Estimates, from a fitted model

Summary
Sb<sub>2</sub>Te<sub>2.32</sub>Se<sub>0.68</sub>
ML-estimated high-frequency dielectric constant: 52
Summary
CaCu3Ti4Se12
ML-estimated high-frequency dielectric constant: 18
Summary
Fe<sub>2.5432</sub>Co<sub>0.4488</sub>O<sub>4</sub>
ML-estimated high-frequency dielectric constant: 5.8